These calculated values have been blurred a little, so none is exact

monoclinic HfO2 (P21/c), Ti_Hf substitutional defect next to substitutional In on the Hf site / approximate HSE06 / binding energy of the -3 complex -0.35 eV
diamond cubic Si (Fd-3m), extra Li atom between lattice sites as a nearest neighbour of the Zn-on-Si substitution / approximate HSE06 / E_B (neutral) 2.13 eV
monoclinic Ga2O3, 1NN complex of the N-on-O substitution with Fe at a site normally held by Ga / approximate HSE06 (remark: the host may rearrange around Fe_Ga–N_O(+4); Fe_Ga–N_O(+4) may not be converged) / binding energy (positive if they attract) (Fe_Ga(0) + N_O(+4) → Fe_Ga–N_O(+4)) -0.68 eV
α-Al2O3, Ca on Al's site next to Y on Al's site / approximate HSE06 / E_B (neutral) 0.16 eV
alpha-quartz SiO2, Sn substituting for Si as a nearest neighbour of a single Sn atom replacing Si / approximate HSE06 / binding energy (positive if they attract) (Sn_Si(-1) + Sn_Si(0) → Sn_Si–Sn_Si(-1)) 0.45 eV
4H-SiC (P63mc), Cl_C substitution next to a H atom at an interstitial site / approximate HSE06 (remark: Cl_C–H_i(+4) may not be converged) / binding energy (positive if they attract) (Cl_C(+3) + H_i(+1) → Cl_C–H_i(+4)) -0.6 eV
wurtzite GaN, F_N substitutional defect and a single Ge atom replacing Ga on neighbouring sites / approximate HSE06 / binding energy, neutral complex from neutral partners 1.02 eV
zinc-blende SiGe, substitutional antimony on the silicon sublattice paired with tin at a germanium site, an ordered alloy / approximate HSE06 (remark: Sn_Ge(0) can rearrange into a lower defect) / Fermi-level-dependent binding energy at the valence band's top -0.19 eV
wurtzite ZnO (P63mc), Ga replacing a Zn atom next to N on the O site / approximate HSE06 / binding energy in the neutral charge state 2.13 eV
HfZrO4 (Pc), N_O-Y_Hf complex, an ordered alloy / approximate HSE06 (remark: N_O–Y_Hf(+1) is lower with its parts further apart) / association energy for N_O(+2) + Y_Hf(-1) → N_O–Y_Hf(+1) 0.04 eV